Properties predicted by machine learning for real and hypothetical materials

| formula | space group | functional | average volume per atom [Å³ per atom] |
|---|---|---|---|
| Cs2Sn2CoO6 | P-1 | ML-r2SCAN+U | 18.6 |
| monoclinic bismuth niobium selenide Bi2NbSe6 | #12 | ML-r2SCAN+rVV10 | 26.3 |
| triclinic vanadium iron oxide V4Fe4O17 | #1 | ML-r2SCAN+U+rVV10 | 12.0 |
| orthorhombic C4H7NO5 | #19 | ML-r²SCAN | 8.77 |
| Ti2In2V | R-3m | ML-r²SCAN | 18.8 |
| orthorhombic potassium indium arsenide KIn3As2 | #65 | ML-r²SCAN | 29.4 |
| tetragonal Y-Ni compound Y5Ni3 | #140 | ML-r²SCAN | 22.6 |
| tetragonal Ca-Pt-Zn-Nb compound Ca2Pt3ZnNb4 | #115 | ML-r²SCAN | 19.9 |
| tetragonal strontium ruthenium boride SrRuB | #129 | ML-LDA | 21.4 |
| tetragonal Ga6Se5Sn2Te2 | #122 | ML-r²SCAN | 28.2 |
| rhombohedral CuIIn26Sb26 | #160 | ML-HSEsol | 34.2 |
| rhombohedral cobalt lutetium oxide CoLuO3 | #148 | ML-r2SCAN+U | 10.9 |